Estimates for ideal, clean interfaces

According to surrogate r2SCAN+rVV10, Fddd TiSi2(001) on Im-3m Li(100) has a W_sep of 1.6 J m⁻².